Estimated by a model fitted to DFT

Nb$_{4}$O$_{5}$(201) (P4$_{2}$/nmc) with a CuS(0001) (P6$_{3}$/mmc) overlayer | surrogate r2SCAN+rVV10 | work of separation (WoS): 1.76 J m⁻²